Crystal & Symmetry & Case & Functional & Energy required to interchange two atoms on nearby lattice sites [eV] \\
\hline
Sc4ZrRh & P4/mmm & Rh and Sc on each other's sites, charge: 0 & ML-DFT (r2SCAN) & 1.92 \\
YPt2Ca & Fm-3m & Pt and Ca on each other's sites, charge: 0 & ML-DFT (r2SCAN) & 3.46 \\
Bi3AsS6 & R-3m & Bi and As on each other's sites, charge: 0 & ML-r²SCAN+rVV10 & -0.10 \\
HfO₈P₂Sr & C2/m & single Sr ↔ Hf site swap, charge: 0 & ML-DFT (r2SCAN) & 3.43 \\
GeInPd₅ & P4/mmm & single In ↔ Pd site swap, charge: 0 & ML-DFT (r2SCAN) & 1.56 \\
LiGaSi & Pbam & Si and Li on each other's sites, charge: 0 & ML-DFT (r2SCAN) & 1.77 \\
AlNi₁₈Si₄Sn₂W & I4/mmm & single Ni ↔ Si site swap, charge: 0 & ML-DFT (r2SCAN) & 1.53 \\
ErRh₂Sn₂ & P4/nmm & single Rh ↔ Sn site swap, charge: 0 & ML-DFT (r2SCAN) & 1.71 \\
NiSn & P4/mmm & Ni and Sn on each other's sites, charge: 0 & ML-DFT (r2SCAN) & 2.12 \\
Pm₄Te₅ & I4/m & single Te ↔ Pm site swap, charge: 0 & ML-DFT (r2SCAN) & 5.94 \\
C₂H₅KN₃O₄VS & P1̄ & single N ↔ O site swap, charge: 0 & ML-r²SCAN+rVV10 & 0.80 \\
Ni5ZnTe2 & I4/mmm & Ni and Zn on each other's sites, charge: 0 & ML-DFT (r2SCAN) & 1.09 \\